Task: estimate the ML-RPBE result for a (132)-oriented NbPd₆Pt₅ surface (Cmmm, no. 65).
Answer: work function 5.04 eV

Task: estimate the ML-r2SCAN result for FB₂ (P2₁/m, no. 11).
Answer: shear modulus of elasticity 35.4 GPa

Task: estimate the ML-r²SCAN+U result for Ba₃Ru₄O₁₆ (P-4, no. 81).
Answer: predicted energy gap 0.30 eV

Q: What does ML-r2SCAN give for largely disordered NiY on a HfO₂ substrate (remark: a learned potential made the glass; this method failed a lab check)?
A: The gate electrode EWF is 3.41 eV.

Task: estimate the ML-r²SCAN+rVV10 result for the ZrO₂ (001) (baddeleyite type)–Cu (001) interface (remark: this method failed a lab check).
Answer: work of separation 1.20 J/m2

Task: estimate the ML-r²SCAN+rVV10 result for a-Sr₀.₅Si₀.₄₅B₀.₀₅OxNy (N/(N+O) = 0.12) (remark: a learned potential made the glass).
Answer: modulus of elasticity 66 GPa

Task: estimate the ML-r²SCAN+D3 result for a-Ge₂₀Sb₁₇Se₆₃ (remark: a learned potential made the glass).
Answer: predicted E_g (without band tails) 1.70 eV

Q: What does ML-r²SCAN+rVV10 give for a (111)-oriented Tl₂TiCl₆ surface (Fm-3m, no. 225)?
A: The surface energy is 0.19 J/m2.

Q: What does ML-r²SCAN+rVV10 give for Tl₂NiHf₂Se₆ (P2₁, no. 4)?
A: The CBM effective mass is 1.46 m₀.

Q: What does ML-r²SCAN+rVV10 with HSE06 band edges give for cubic NiAl (110) on a rhombohedral RbTbS₂ (10-14) substrate, coincidence cell 2 (remark: this method failed a lab check; 4f levels left out)?
A: The n-type Schottky barrier is 0.99 eV.

Task: estimate the ML-r2SCAN result for AlAuO₃ (P2₁/m, no. 11).
Answer: CBM effective mass 1.21 m₀

Q: What does ML-HSE06 give for a (001)-oriented Rb₂Pt₃Se₄ surface (Ibam, no. 72) (from the bulk band edges)?
A: The ionization potential (IP) is 3.55 eV.

Task: estimate the ML-r2SCAN result for YPt5Ga2 (Immm).
Answer: bulk elastic modulus 176 GPa

Task: estimate the ML-HSE06 result for S on F's site in SrYF5 (C2/c) (remark: further charges may be stable).
Answer: (0/-1) charge transition level above the VBM 4.51 eV

Task: estimate the ML-r2SCAN result for Ba₂Be(PO₄)₂ (C2/m, no. 12).
Answer: hole effective mass m_p* 5.7 m₀

Task: estimate the ML-r²SCAN, quasi-harmonic to first order result for Bi2Hf31Ti11O88 (P1).
Answer: mean linear thermal expansion coefficient at 300 K from r2SCAN 6.8 ppm/K

Q: What does ML-r²SCAN+U give for Y₂Fe₆CoRuO₁₃ (P-1, no. 2)?
A: The predicted energy gap is 0.50 eV.

Task: estimate the ML-r²SCAN+rVV10 result for amorphous In41Sn32Al27 oxide (remark: a learned potential made the glass).
Answer: mass density 5.98 g/cm³

Q: What does ML-r²SCAN and HSE06 give for CuLa2O4 (Imma)?
A: The total (electronic + ionic) dielectric constant is 20.7.

Task: estimate the ML-r2SCAN result for NaBaGdGe₃O₉ (P2₁2₁2₁, no. 19).
Answer: CBM effective mass 0.45 m₀

Q: What does an ML model of the study of adsorption in HSE06+D4 (starting from r²SCAN+rVV10's structures) give for a (0001)-oriented Li₃Mg₄Al₂ surface (P-3m1, no. 164)?
A: The adsorption energy ΔE_S calculated with HSE06+D4 is -2.28 eV.

Task: estimate the ML-r²SCAN+rVV10 result for Pb(111) on ZrSi(210) (FeB structure) (remark: this method failed a lab check).
Answer: work of separation 1.33 J/m2

Task: estimate the ML-r2SCAN result for Ba₂ScAlTe₅ (P-1, no. 2).
Answer: shear modulus of elasticity 15.4 GPa

Task: estimate the ML-r2SCAN result for one tin and one silicon atom with their lattice sites swapped in YMg₅SiSnRu (P-62m, no. 189) (charge: 0).
Answer: swap energy ΔE_swap for two nearby atoms 0.18 eV